Task: estimate the ML-r2SCAN+U result for Sr3Mn2RhO9 in P-3m1.
Answer: size of the spin polarisation at Fermi level 77.9 %

Q: What does ML-r2SCAN give for ZnPd2 in Fm-3m?
A: The sunlight absorbed by an opaque piece is 35.6 %.

Task: estimate the ML-r2SCAN result for TaNbPAs in P-3m1.
Answer: reflectance (550 nm) 51.6 %

Q: What does ML-r2SCAN give for V5Se2S2 in Immm?
A: The elastic constant (C44) is 54.3 GPa.

Q: What does ML-r2SCAN give for Ta2MoCr in R-3m?
A: The permittivity at 633 nm (ε2) is 24.8.

Q: What does ML-r2SCAN give for AlNb4V in P-3m1?
A: The interband ε2 (1 eV) is 58.

Q: What does ML-r2SCAN+rVV10 give for Te0.6Se0.22Si0.18 glass (remark: a learned potential made the glass)?
A: The mean coordination is 2.4.

Task: estimate the ML-r2SCAN result for CsSr2SmO5 in Immm (remark: 4f moments left out).
Answer: net moment 0.000 μB per atom

Q: What does ML-r2SCAN give for La9TaIn27Pd8Pt in Pmm2?
A: The reflectance (650 nm) is 59.6 %.

Task: estimate the ML-r2SCAN shifted to the HSE06 gap result for SrGa4O7 in Pmn2_1.
Answer: predicted onset above band gap 0.137 eV

Task: estimate the ML-r2SCAN result for Ba5Ga2Al3Sn in P-6m2.
Answer: elastic constant (C12) 17 GPa

Q: What does ML-r2SCAN+rVV10 give for Cs3VS4 in Pnma?
A: The hole mass (along c) is 9.3 m_e.